# ML estimates (not calculations)

Formula & Space group & Method & Remark & Estimated absorption onset energy minus bandgap [eV] \\
\hline
BaI4 & No. 2 & ML-r2SCAN+rVV10 shifted to the HSE06 gap & - & 0.123 \\
Co2Mn3Cr(PO4)6 & No. 1 & ML-r2SCAN+U shifted to the HSE06 gap & - & 0.181 \\
Ca2OBrCl & No. 12 & ML-r2SCAN+rVV10 shifted to the HSE06 gap & - & 0.199 \\
Zn3As2O7 & Cmc21 & ML-r2SCAN+U shifted to the HSE06 gap & - & 0.173 \\
KSbH2Cl8 & P-1 & ML-r2SCAN+rVV10 shifted to the HSE06 gap & - & 0.178 \\
C8H12HgO2S2 & No. 15 & ML-r2SCAN+rVV10 shifted to the HSE06 gap & - & 0.116 \\
C10H18Cu3I4O16P4 & P-1 & ML-r2SCAN+rVV10 shifted to the HSE06 gap & - & 0.100 \\
RbAg2PrSb2 & No. 148 & ML-r2SCAN+rVV10 shifted to the HSE06 gap & 4f levels left out & 0.524 \\